Estimates, from a fitted model

ML-estimated highest phonon frequency [cm⁻¹]
LiBrF4: 610
CeTl3As12Br3O20: 830
chlorine pentafluoride: 880
KSeS4: 470
In2Te2CrO10: 810
Imma LiH2AuCO5: 2600
sodium silver gallium oxide Na2Ag3GaO4: 660
Nd0.4Sm0.6Al3B4O12: 1400